Learned estimates of DFT results for real and hypothetical materials (not simulated directly).

At the ML-r²SCAN+U level, B1 O3 Ru1 (space group Pnma) shows a vibrational free energy (50 K) of 102.3 meV/atom.
At the ML-DFT-r2SCAN level, SrAl₁₀Zn₂ intermetallic (space group Fmmm) shows a lowest plasmon of 14.1 eV.